# Learned estimates of DFT results for known or invented materials (not simulated directly)

ML-hybrid DFT (HSE06) gives MgSb<sub>2</sub>S<sub>4</sub> (Pmna, no. 53) a predicted E<sub>g</sub> of 2.01 eV.
ML-hybrid DFT (HSE06) predicts that the (001) K<sub>2</sub>LiRuCl<sub>6</sub> surface (C2/m, no. 12) (from the bulk band edges) has an ionization energy of 6.13 eV.
ML-r2SCAN+rVV10 with HSE06 band edges predicts that CaTe(100) [Fm-3m]/Ta<sub>3</sub>N<sub>5</sub>(001) [Cmcm] has a band offset VBM(CaTe) − VBM(Ta<sub>3</sub>N<sub>5</sub>) of 1.15 eV.
ML-r2SCAN with HSE06's shift gives a-GeSiTeSe (atomic ratio Ge:Si:Te:Se = 37:31:24:8) (remark: a learned potential made the glass; this method failed a lab check) a predicted E<sub>g</sub> (Tauc) of 0.68 eV.
ML-DFT (r2SCAN) predicts that the (20-23) TiWC<sub>2</sub> surface (P6<sub>3</sub>/mmc, no. 194) has a surface energy per unit area of 3.14 J/m2.
ML-r2SCAN+rVV10 gives MgSn<sub>3</sub>Ge<sub>4</sub>Te<sub>8</sub> (R3m, no. 160) an effective mass of a hole (m*<sub>h</sub>) of 0.181 m_e.
ML-DFT (r2SCAN) predicts that the (0001) Mo<sub>2</sub>P surface (P6<sub>3</sub>/mmc, no. 194) has a surface energy per unit area of 2.31 J/m2.
ML-hybrid DFT (HSE06) gives CaWON<sub>2</sub> (Pmc2<sub>1</sub>, no. 26) a predicted E<sub>g</sub> of 2.03 eV.
ML-r2SCAN+U gives LuMgMn<sub>3</sub>FeO<sub>7</sub> (P6<sub>3</sub>/mmc, no. 194) an enthalpy of formation of -2.44 eV atom⁻¹.
ML-DFT (r2SCAN) predicts that the (112) surface of InAu (P4/mmm) has an E<sub>vac</sub> − E<sub>F</sub> of 4.23 eV.
ML-HSE06 + spin-orbit coupling gives GaAs/AlAs0.9375P0.0625 on In0.5625Al0.4375P(001) (remark: this method failed a lab check) a band offset CBM(AlAs<sub>0.9375</sub>P<sub>0.0625</sub>) − CBM(GaAs) of 0.13 eV.
ML-hybrid DFT (HSE06) gives ScPd<sub>5</sub>In<sub>4</sub> (P4/mmm, no. 123) a predicted E<sub>g</sub> of 0.00 eV.
ML-DFT (r2SCAN) predicts that antimony dissolved at low concentration in β-Co has an E<sub>sol</sub> relative to the pure solute element of 0.63 eV.
ML-DFT (r2SCAN) gives a neutral O vacancy in YGaMoO6 (P21) (O-rich) a formation energy of 3.96 eV.
ML-DFT (r2SCAN) gives the (211) surface of Na4Au3Ga (I4/mcm) an E<sub>vac</sub> − E<sub>F</sub> of 2.73 eV.
ML-r2SCAN with HSE06 band edges predicts that a Ba dopant on a Sr site (BaSr) in SrMgP<sub>3</sub>O<sub>2</sub>N<sub>5</sub> (P2<sub>1</sub>/c, no. 14) (defect formation energy minimized over growth conditions) (remark: further charges may be stable) has a defect formation energy with E<sub>F</sub> halfway between the VBM and CBM of 0.19 eV.